Estimates, from a fitted model

Columns: ML-estimated band gap energy [eV]; ML-estimated atomic volume [Å³/atom]
CsDyZn$_{0.96}$Cd$_{0.04}$Te$_3$: 1.7 35.6
RbLu0.25B0.75Se2: 2.5 29.0
Ba2 Cs1 I5: 5.1 45.2
Sn$_{0.3}$Ti$_{0.7}$O$_2$: 3.2 10.86
As$_2$Te$_{2.8}$Se$_{0.2}$: 0.70 28.1
Mg$_{0.4}$Ni$_{0.6}$O [P6$_3$mc]: 4.0 9.29
Cl2 Mg1 O2 Sr2: 5.6 17.97
Er1 Nb1 O7 Tb2 [Cmcm]: 3.8 13.19
ZnAgAsS3: 2.1 20.9
Ba3 C5 Cl2 La2 O15: 6.0 14.75
Ba$_4$InN$_{0.3}$Ta$_{0.7}$O$_8$ [Cmmm]: 3.5 16.49
DyBi$_{0.8}$Fe$_{0.2}$O$_3$: 2.4 14.41
Cs2 Mg3 S4: 4.4 27.4
Na3AsS3Se [P-421c]: 2.6 23.2
Sr$_2$TmTa$_{0.95}$Nb$_{0.05}$O$_6$ [P2$_1$/c]: 4.4 13.87
Zn$_{0.99}$Co$_{0.01}$Cl$_2$: 5.9 25.2
Bi2 Cl1 Ga1 S4 [C2/m]: 1.6 23.6
CuTe0.15P0.85S3: 2.1 21.6
Ni$_{0.2}$Hg$_{0.8}$Te: 0.33 28.7
Al1 Dy6 N3 O6: 3.3 13.69
Li$_{0.92}$Mg$_{0.08}$F: 11.8 8.48
Rb$_{0.1}$Li$_{0.9}$NbY$_{0.0076}$O$_3$: 3.7 11.08
La3 Lu1 S6: 2.1 24.2
Ba1 Cu3 In1 Se4: 1.5 23.9
As1 Ba1 O4 Rb1: 5.4 17.41
B15 K1: 0.58 8.49
LiIn$_{0.94}$Ho$_{0.06}$S$_2$: 3.4 22.4
Ba1 O1 S3: 3.0 24.4
Ag2 F14 Hf2 Mg1: 2.4 14.42
Cd1 Cs1 S3 Tb1: 3.2 28.2
Pd3 Rb4 S12 Sb3: 1.6 27.3
Ga$_{0.76}$In$_{0.24}$N: 2.5 12.33